Rough figures, taken from calculations and perturbed at random

monoclinic HfO2 in P21/c, Ca on Hf's site next to Y on Hf's site by approximate HSE (remark: the host may rearrange around Ca_Hf–Y_Hf(-1)) => (-/3-) transition level below the conduction band 3.8 eV